Estimates, from a fitted model

Columns: ML-estimated formation energy [eV/atom]; ML-estimated hardness [HV]; ML-estimated modulus of compression [GPa]
TbFO is -4.21, 619, 140
gadolinium disulfide (GdS2) is -1.96, 353, 90
Mg2C is -0.06, 835, 100
Eu6Mg2Al4S17 is -1.82, 349, 68
Nb3Zn6W2N13 is -0.55, 1019, 140
GeNi4 is -0.24, 416, 190
sodium tetrafluorobromate(III) (NaBrF4) is -1.63, 81, 20
Mg3CrCl9 is -1.95, 177, 24
Mn5Zn2Br6O9 is -1.48, 382, 37
SmGa (Cmcm) is -0.70, 318, 62
NiAs3 (Im-3) is -0.20, 670, 110
HgHICl is -0.40, 50.1, 14
Te3V is -0.31, 163, 39
CaGeN2 is -0.84, 1035, 130
K4IBr3 is -1.94, 7.9, 14
BaZr2TiS4O19 is -2.41, 521, 44
Gd5TiGa4Cu2 is -0.55, 407, 68
La5Ru4 is -0.26, 260, 71
MgSe2 is -0.99, 322, 58
ReGa2 (Fddd) is -0.18, 707, 160
Rb4Ru2Br10O (Pbca) is -1.22, 100, 13
CsSn5 is -0.20, 109, 30
IrB3 is -0.14, 2197, 270
Na2PdS2 is -0.97, 185, 41
SrMg(SiO3)2 is -3.33, 774, 100
Ba2SO5 is -2.69, 297, 59
Ta0.0388V0.9312Sb2 is -0.17, 355, 90
CsTmO2 (R-3m) is -3.03, 471, 90
HfOs0.75Ir0.25 is -0.82, 850, 240
Sc5S3 is -1.65, 479, 90
Sr4Li2CdN4 is -0.60, 436, 64
Dy2ZnH2 is -0.60, 408, 74